# Learned estimates of DFT results for possibly hypothetical materials (not first-principles results)

tetragonal AlCuHgTe₄Zn (space group I-4) was studied in ML-r2SCAN, where its E_form equals -0.40 eV per atom.

Hf6FeCoN2 (space group P63mc) was studied in ML-r2SCAN, where its E_form equals -0.84 eV per atom.

Within ML-r2SCAN, MgAu2Sb (space group P4/mmm) is found to have an E_form of -0.23 eV per atom.

Within ML-r2SCAN, trigonal Hf₃₆LiP₁₇Sn₁₈ (space group P-3m1) is found to have an E_form of -0.85 eV per atom.